formula, theory, remark, result
HgxCd1−xS (x = 0.0625)/InxGa1−xP (x = 0.875) heterostructure on a (001) InAs0.5P0.5 substrate, ML-HSE06 + spin-orbit coupling, this method failed a lab check, barrier height for electrons going from Hg0.0625Cd0.9375S to In0.875Ga0.125P 0.2 eV
In0.9375Ga0.0625As0.25P0.75/Al0.1875Ga0.8125As0.8125Sb0.1875 heterostructure on a (001) InP substrate, ML-HSE06 + spin-orbit coupling, this method failed a lab check, barrier height for electrons going from In0.9375Ga0.0625As0.25P0.75 to Al0.1875Ga0.8125As0.8125Sb0.1875 0.2 eV
Si/Si1−xGex (x = 0.1875) heterostructure on a (001) GaSb substrate, ML-HSE06 + spin-orbit coupling, this method failed a lab check, barrier height for electrons going from Si to Si0.8125Ge0.1875 0.1 eV
ZnTe/In0.5625Ga0.4375As0.75Sb0.25 on GaSb(001), ML-HSE06 + spin-orbit coupling, this method failed a lab check, barrier height for electrons going from ZnTe to In0.5625Ga0.4375As0.75Sb0.25 -1.4 eV
In0.4375Ga0.5625As0.9375Sb0.0625/In0.375Al0.625As0.5625Sb0.4375 heterostructure on a (110) GaSb substrate, ML-HSE06 + spin-orbit coupling, this method failed a lab check, barrier height for electrons going from In0.4375Ga0.5625As0.9375Sb0.0625 to In0.375Al0.625As0.5625Sb0.4375 1.0 eV
InxAl1−xAs (x = 0.875)/In0.625Al0.375As0.8125P0.1875 heterostructure on a (110) InAs substrate, ML-HSE06 + spin-orbit coupling, this method failed a lab check, barrier height for electrons going from In0.875Al0.125As to In0.625Al0.375As0.8125P0.1875 0.3 eV
InAs/In0.375Ga0.625As on GaSb(001), ML-HSE06 + spin-orbit coupling, this method failed a lab check, barrier height for electrons going from InAs to In0.375Ga0.625As 0.1 eV
In0.125Al0.5Ga0.375As/In0.625Al0.1875Ga0.1875As heterostructure on a (001) CdS substrate, ML-HSE06 + spin-orbit coupling, this method failed a lab check, barrier height for electrons going from In0.125Al0.5Ga0.375As to In0.625Al0.1875Ga0.1875As -0.5 eV